melt-quenched amorphous GeTe3
functional: an ML model of a learned potential
mass density: 5.33 g/cm3

melt-quenched amorphous Sr19.1Si17Mg5.4O58.5
functional: an ML model of a learned potential
mass density: 3.59 g/cm3

amorphous Si47Mg36Y17 oxide
functional: an ML model of a learned potential
mass density: 3.13 g/cm3

amorphous Se53Sr47 oxynitride with 40% N
functional: an ML model of a learned potential
mass density: 4.12 g/cm3

amorphous Y58Si42 oxynitride with 8% N
functional: an ML model of a learned potential
mass density: 4.19 g/cm3

melt-quenched amorphous Al18.2Si13.8La5.2O62.8
functional: an ML model of a learned potential
mass density: 3.19 g/cm3

melt-quenched amorphous Si20.6Mg19O60.3
functional: an ML model of a learned potential
mass density: 2.59 g/cm3

amorphous Mo60Si40 oxynitride with 21% N
functional: an ML model of a learned potential
mass density: 3.86 g/cm3